Estimates, from a fitted model

For each compound: ML-estimated temperature of fusion [K]; ML-estimated θ_D [kelvins]; ML-estimated atomic volume [Å³ per atom]
CuBi(AsS3)2: 780, 224, 22.0
CrIn: 1300, 294, 18.11
HgTe0.7Se0.3I: 670, 113, 34.7
Cs3AgCl4: 750, 141, 34.3
Eu2NiCl8: 790, 194, 24.4
EuRh4S7: 1500, 341, 16.73
K3Zr2As5Se18: 810, 165, 28.0
Zn3(NdO3)2: 1800, 406, 12.96
CeF6Rb3: 1200, 225, 22.1
EuHo2Si3O10: 2000, 453, 13.12
KPbSe3: 810, 147, 30.1
C2/m Cs2WO4: 1100, 153, 23.0
P21/m KAs5: 680, 172, 28.3
CuCrGaSe4: 1200, 243, 21.4
Ca2Pt: 1300, 213, 27.3
Mg0.85Mn0.15F2: 1300, 578, 11.31
KSr3TlWO8: 1600, 315, 15.36
Nd2Co3Si5: 1700, 474, 15.57
Cs3SmTm2Mo4O18: 1500, 257, 18.16
C2/c Cd2As3F: 930, 209, 21.7
PBiTe3: 750, 157, 30.9
Ag2HgGeSe4: 990, 163, 25.8
GaBiI6: 600, 111, 41.7
PtRh3: 2100, 419, 14.05